Surrogate-model predictions

Si-terminated V3Si(111) (A15 structure) with an Au(111) overlayer; estimated r2SCAN+rVV10 (remark: this method has passed no lab check, and failed one on pairs that react); ideal work of separation 2.9 J/m²
P63/mmc ZrNi3(0001) on P63/mmc Ti2AlC(0001); estimated r2SCAN+rVV10; ideal work of separation 4.5 J/m²
TiSi2(001) [Fddd] on tetragonal Sn(110); estimated r2SCAN+rVV10; ideal work of separation 1.8 J/m²
hexagonal WC(10-10) on cubic FeNi3(110); estimated r2SCAN+rVV10; ideal work of separation 4.4 J/m²
rhombohedral SrSn2As2(0001) on monoclinic In2Ge2O7(010); estimated r2SCAN+rVV10 (remark: this method failed a lab check: work of separation); ideal work of separation 0.9 J/m²
L12 ScRh3(110) on rhombohedral La4Ti3O12(01-12); estimated r2SCAN+rVV10 (remark: this method failed a lab check: work of separation); ideal work of separation 1.6 J/m²
tetragonal BaMoO4(101) on rhombohedral KYS2(0001); estimated r2SCAN+rVV10; ideal work of separation 0.9 J/m²
TiAl(101) on InTaO4(−111) (wolframite structure); estimated r2SCAN+rVV10 (remark: this method failed a lab check: a work of adhesion's change between two substrates); ideal work of separation 2.2 J/m²
Fd-3m Bi2Ir2O7(100) on I23 Bi12GeO20(100); estimated r2SCAN+rVV10 (remark: this method failed a lab check: work of separation); ideal work of separation 1.2 J/m²
cubic V3Sb(111) on cubic Cs2PtCl6(111); estimated r2SCAN+rVV10 (remark: this method failed a lab check: work of separation); ideal work of separation 1.6 J/m²
orthorhombic FeAl3Si2(110) on CsCl-type VTc(110); estimated r2SCAN+rVV10; ideal work of separation 3.8 J/m²
orthorhombic Pd2B(110) on cubic Rb2O(110); estimated r2SCAN+rVV10 (remark: this method failed a lab check: work of separation); ideal work of separation 1.3 J/m²